Approximate values from a learned model for possibly hypothetical materials (not simulated directly).

We ran ML-r²SCAN+rVV10 on non-crystalline TiInO$_{x}$N$_{y}$ (Ti:In = 68:32, O:N = 88:12) (remark: a learned potential made the glass) and found that its E$_{form}$ is -2.72 eV/atom.
We ran ML-r²SCAN+rVV10 on amorphous Cr78Ta22 oxide (remark: a learned potential made the glass) and found that its E$_{form}$ is -2.32 eV/atom.
We ran ML-r²SCAN+rVV10 on amorphous Si76Al24 oxynitride with 20% N (remark: a learned potential made the glass) and found that its E$_{form}$ is -2.55 eV/atom.
We ran ML-r²SCAN+rVV10 on non-crystalline Bi$_{0.73}$Al$_{0.27}$O$_{1.5}$ (remark: a learned potential made the glass) and found that its E$_{form}$ is -1.80 eV/atom.
When non-crystalline Ta$_{0.06}$Sb$_{0.5}$Se$_{0.34}$S$_{0.1}$ is calculated with ML-r²SCAN+rVV10 (remark: a learned potential made the glass), the E$_{form}$ is -0.17 eV/atom.
When amorphous Zr54Bi46 oxide is calculated with ML-r²SCAN+rVV10 (remark: a learned potential made the glass), the E$_{form}$ is -2.67 eV/atom.
When non-crystalline Zr$_{0.27}$Sb$_{0.25}$Se$_{0.48}$ is calculated with ML-r²SCAN+rVV10 (remark: a learned potential made the glass), the E$_{form}$ is -0.80 eV/atom.
When amorphous Co87B11Fe2 is calculated with ML-r²SCAN (remark: a learned potential made the glass), the E$_{form}$ is 0.08 eV/atom.